Surrogate-model predictions

When a Ge-on-Hf substitution neighboring an interstitial C atom in ordered Hf0.5Zr0.5O2 in Pc (long-range-ordered alloy) is calculated with surrogate HSE06, the binding energy Eb for Ge_Hf[0] + C_i[0] ⇌ (Ge_Hf-C_i)[0] (energy released on pairing) is 1.32 eV.
We ran estimated HSE06 on W on B's site next to Zn on B's site in cubic BAs in F-43m and found that its binding energy Eb for W_B[0] + Zn_B[−] ⇌ (W_B-Zn_B)[−] (energy released on pairing) is 0.18 eV.
We ran ML-estimated HSE06 on Mg on Hf's site next to Re on Hf's site in monoclinic HfO2 in P21/c and found that its binding energy Eb for Mg_Hf[2−] + Re_Hf[0] ⇌ (Mg_Hf-Re_Hf)[2−] (energy released on pairing) is 0.13 eV.
We ran ML-predicted HSE06 on the Cr–vacancy pair in cubic diamond (carbon) and found that its binding energy Eb for neutral defects (energy released on pairing) is 9.24 eV.
When W_i diffusion in In2O3 (indium sesquioxide) in Ia-3 (bixbyite, +3 charge state) is calculated with ML-r²SCAN, the migration barrier is 1.75 eV.
When Bi_i diffusion in GaN (gallium(III) nitride) in P63mc (wurtzite, +5 charge state) is calculated with estimated HSE06, the migration barrier is 2.19 eV.
We ran surrogate HSE06 on an As-on-Si substitution neighboring a Be-on-Ge substitution in zinc-blende Si0.5Ge0.5 (long-range-ordered alloy) and found that its binding energy Eb for neutral defects (energy released on pairing) is 2.06 eV.
We ran estimated HSE06 on Be on C's site next to O on C's site in 3C-SiC in F-43m (remark: shallow levels aren't counted) and found that its (+/0) donor level above the valence band is 0.61 eV.